Learned estimates of DFT results for real and hypothetical materials (not simulated directly).

According to ML-r2SCAN, MgAlZn6Ag8 (Pmm2) has a volume-normalized absorption cross section of a small nanosphere in water (400–700 nm) of 14.3 μm²/μm³.

At the ML-r2SCAN level, Eu2ScS3 (P-3m1) shows a volume-normalized absorption cross section of a small nanosphere in water (400–700 nm) of 19.7 μm²/μm³.

At the ML-r2SCAN level, Ag2InBi (R-3m) shows a volume-normalized absorption cross section of a small nanosphere in water (400–700 nm) of 12.2 μm²/μm³.

At the ML-r2SCAN level, LaNi2Al2 (I4/mmm) shows a volume-normalized absorption cross section of a small nanosphere in water (400–700 nm) of 20.8 μm²/μm³.